Estimated by a model fitted to DFT

- cubic RuSi(110)/cubic CdTe(110) junction: ML-predicted r²SCAN+rVV10 W_sep 1.41 J m-2
- tetragonal CuAl2(101)/cubic RbF(100) junction: ML-predicted r²SCAN+rVV10 (remark: this method failed a lab check: work of separation) W_sep 0.55 J m-2
- cubic PdCu3(111)/fcc Cu(110) junction: ML-predicted r²SCAN+rVV10 W_sep 3.15 J m-2
- CaTiO3(100)/Au(001) interface: ML-predicted r²SCAN+rVV10 (remark: this method failed a lab check: a work of adhesion's change between two substrates) W_sep 0.77 J m-2
- C15 LuIr2(111)/trigonal SnSe2(0001) junction: ML-predicted r²SCAN+rVV10 (remark: this method failed a lab check: work of separation) W_sep 3.01 J m-2
- orthorhombic Ni3B(010)/cubic SrCl2(111) junction: ML-predicted r²SCAN+rVV10 (remark: this method failed a lab check: work of separation) W_sep 0.97 J m-2
- tetragonal MnAl(201)/orthorhombic Cr3C2(100) junction: ML-predicted r²SCAN+rVV10 W_sep 4.42 J m-2
- Pnma LaRhO3(100) on R-3m Ba3As2O8(01-12): ML-predicted r²SCAN+rVV10 W_sep 1.4 J m-2
- P4/nmm HfSiS(001) on P-3m1 Ti2O(01-11): ML-predicted r²SCAN+rVV10 W_sep 1.67 J m-2
- fcc Pd(111)/rhombohedral BaSnF6(01-12) junction: ML-predicted r²SCAN+rVV10 (remark: this method failed a lab check: work of separation) W_sep 0.54 J m-2
- monoclinic Nb6C5(11-1)/bcc Na(110) junction: ML-predicted r²SCAN+rVV10 W_sep 1.4 J m-2
- orthorhombic Hf3AlN(001)/bcc Na(110) junction: ML-predicted r²SCAN+rVV10 W_sep 1.12 J m-2
- cubic LaRh2(111)/fcc Cu(100) junction: ML-predicted r²SCAN+rVV10 W_sep 2.63 J m-2
- Pm-3m CoAl(110) on Pm-3m BaSnO3(100): ML-predicted r²SCAN+rVV10 (remark: this method failed a lab check: work of separation) W_sep 2.26 J m-2
- tetragonal AuI(001)/trigonal Se(10-10) junction: ML-predicted r²SCAN+rVV10 W_sep 0.19 J m-2
- Pt(111) on CaWO4(001) (scheelite structure): ML-predicted r²SCAN+rVV10 (remark: this method failed a lab check: a work of adhesion's change between two substrates) W_sep 0.59 J m-2